Estimated by a model fitted to DFT

| Formula | Space group | System | Method | Migration barrier [eV] |
|---|---|---|---|---|
| Al2O3 | C2/m | P migration by the vacancy mechanism, θ-phase, on O's site, paired with a vacancy of O, charge +1 | ML-r²SCAN | 2.75 |
| zinc-blende ZnS | - | Ge hopping between interstitial positions, charge state +2 | surrogate HSE06 | 0.94 |
| 4H-silicon carbide | - | vacancy-assisted diffusion of substitutional Mg on Si sites, charge state -1 | estimated r²SCAN | 4.2 |
| zinc-blende cadmium telluride | - | vacancy-assisted diffusion of substitutional N on Te sites, charge state +1 | ML-r²SCAN | 1.74 |
| β-gallium oxide | - | Ni hopping between interstitial positions, charge state 0 | ML-predicted r²SCAN | 0.39 |
| Si2N2O | Cmc21 | Sn migration by the interstitial mechanism, orthorhombic, charge 0 | surrogate r²SCAN | 0.9 |
| polar orthorhombic hafnium oxide | - | vacancy-assisted diffusion of substitutional Cd on Hf sites, charge state -6 | ML-predicted HSE06 | 2.4 |